Machine-learning estimates, not calculations

Compound & Theory & Remark & Result \\
\hline
Os(0001) on Ta-ended TaN(0001) (tungsten carbide structure) & ML-estimated r²SCAN+rVV10 & this method has passed no lab check, and failed one on pairs that react & interface separation energy 6.7 J/m2 \\
ErAs(100) deposited on SrTe(100) & ML-estimated r²SCAN+rVV10 & this method failed a lab check: work of separation & work of separation per unit area 0.53 J/m2 \\
Fm-3m NbN(100) on Cmcm TiSi2(021) & ML-estimated r²SCAN+rVV10 & - & work of separation per unit area 1.72 J/m2 \\
I4/m Hf5Te4(110) on C2/m As2Te3(001) & ML-estimated r²SCAN+rVV10 & this method failed a lab check: work of separation & work of separation per unit area 0.76 J/m2 \\
Pnma Pd3B(110) on Pnma Ni2Si(001) & ML-estimated r²SCAN+rVV10 & - & work of separation per unit area 3.53 J/m2 \\
P63/mmc Ti(10-11) on C2/m Ni3Sn4(100) & ML-estimated r²SCAN+rVV10 & - & work of separation per unit area 3.91 J/m2 \\
CaWO₄(001) deposited on SrWO₄(001) & ML-estimated r²SCAN+rVV10 & - & work of separation per unit area 1.46 J/m2 \\
Ca(111) on KBr(110) (rock salt structure) & ML-estimated r²SCAN+rVV10 & this method failed a lab check: a work of adhesion's change between two substrates & interface separation energy 0.37 J/m2 \\
Ti₂N(110) deposited on hexagonal CdSe(101̄0) & ML-estimated r²SCAN+rVV10 & this method failed a lab check: work of separation & work of separation per unit area 2.47 J/m2 \\
PbS(100) deposited on hexagonal CdS(101̄0) & ML-estimated r²SCAN+rVV10 & - & work of separation per unit area 0.48 J/m2 \\
FeAl₆(111) deposited on Co₂B(101) & ML-estimated r²SCAN+rVV10 & - & work of separation per unit area 4.09 J/m2 \\
Pm-3m NbIr3(100) on I4/mcm Hf2Si(211) & ML-estimated r²SCAN+rVV10 & - & work of separation per unit area 5.68 J/m2 \\
β-W(110) deposited on GaF₃(101̄4) & ML-estimated r²SCAN+rVV10 & this method failed a lab check: work of separation & work of separation per unit area 2.08 J/m2 \\
CuGaSe₂(110) deposited on CaS(100) & ML-estimated r²SCAN+rVV10 & - & work of separation per unit area 0.56 J/m2 \\
TiN(001)/polar orthorhombic hafnia-structured ZrO₂(110) stack & ML-estimated r²SCAN+rVV10 & this method failed a lab check: a work of adhesion's change between two substrates & interface separation energy 1.32 J/m2 \\
P63/mcm Ti5Si3(10-10) on Fm-3m Ag(100) & ML-estimated r²SCAN+rVV10 & - & work of separation per unit area 2.85 J/m2 \\
Ir(111)/TeO₂(101) stack & ML-estimated r²SCAN+rVV10 & this method failed a lab check: a work of adhesion's change between two substrates & interface separation energy 0.87 J/m2 \\
MoP(0001) deposited on ZnSe(110) & ML-estimated r²SCAN+rVV10 & this method failed a lab check: work of separation & work of separation per unit area 2.58 J/m2 \\
PtSn₂(111) deposited on YPd₃(100) & ML-estimated r²SCAN+rVV10 & - & work of separation per unit area 2.55 J/m2 \\
Ce(111) on CaO(001) (rock salt structure) & ML-estimated r²SCAN+rVV10 & this method failed a lab check: a work of adhesion's change between two substrates & interface separation energy 1.01 J/m2 \\
C2/m Ni3Sn4(20-1) on Fd-3m Y2Ti2O7(110) & ML-estimated r²SCAN+rVV10 & this method failed a lab check: work of separation & work of separation per unit area 0.73 J/m2 \\
Nb₄O₅(100) deposited on HfMo₂(110) & ML-estimated r²SCAN+rVV10 & - & work of separation per unit area 3.87 J/m2 \\
P-6m2 WN(10-10) on P63/mmc SrCuAs(10-10) & ML-estimated r²SCAN+rVV10 & this method failed a lab check: work of separation & work of separation per unit area 1.02 J/m2 \\
RuB₂(110) deposited on hexagonal NbN(101̄2) & ML-estimated r²SCAN+rVV10 & - & work of separation per unit area 4.27 J/m2 \\